Estimates from a network trained on simulations for real and hypothetical materials (not calculations):

When Co₅Zr₉Si₃Sb₆ in Pnma, No. 62 is calculated with ML-DFT-r2SCAN, the plasma frequency ωp is 1.38 eV.
We ran ML-DFT-r2SCAN on SnMgSr in C2/m, No. 12 and found that its plasma frequency ωp is 1.21 eV.